crystal & symmetry & case & functional & remark & result \\
\hline
Y2Sc5GeTeS7 & P63mc & - & ML-r2SCAN & - & shear modulus μ 46.7 GPa \\
non-crystalline titanium silicon scandium oxide (Ti$_{0.57}$Si$_{0.3}$Sc$_{0.13}$O$_{1.935}$) & - & - & an ML model of a learned potential & - & mass per unit volume 3.50 g/cm³ \\
FrH$_2$F$_3$ & P2$_1$2$_1$2$_1$, orthorhombic & - & ML-r2SCAN & - & hole eff. mass 15.9 m_0 \\
amorphous Hf72La20Sc8 oxide & - & - & ML-r2SCAN with HSE06's shift & a learned potential made the glass; this method failed a lab check & estimated Tauc gap 5.50 eV \\
ZnSnSbAs & Cc, monoclinic & temperature: 300 & ML-r2SCAN+rVV10 & - & r2SCAN-BTE orientationally averaged lattice thermal conductivity at 300 K in the isotopically pure limit 12.3 W/m-K \\
amorphous Ge45As29Se17Te9 & - & - & ML-r2SCAN+rVV10 & a learned potential made the glass & density (d) 5.04 g/cm³ \\
Mg6ZnGa & I4/mmm & - & ML-r2SCAN & - & estimated band gap E$_g$ 0.00 eV \\
amorphous Si96Ni4 oxynitride with 16% N & - & - & ML-r2SCAN+rVV10 & a learned potential made the glass & Young's modulus 92 GPa \\
hexagonal Zr(0001)/cubic CuI(110) interface & - & - & ML-r2SCAN+rVV10 with HSE06 band edges & this method failed a lab check & n-type barrier height 1.09 eV \\
SrCuGe$_4$S$_{10}$ & C222, orthorhombic & - & ML-r2SCAN and HSE06 & - & high-frequency dielectric constant 5.11 \\
non-crystalline hafnium aluminum germanium zirconium oxide (Hf$_{0.54}$Al$_{0.24}$Ge$_{0.12}$Zr$_{0.1}$O$_{1.88}$) & - & - & ML-r2SCAN with HSE06's shift & a learned potential made the glass; this method failed a lab check & estimated Tauc gap 5.41 eV \\
film of cubic Ca(111) on monoclinic Ga$_4$GeO$_8$(20$\bar{1}$) & - & - & ML-r2SCAN+rVV10 & this method failed a lab check & interfacial work of separation 2.48 J/m² \\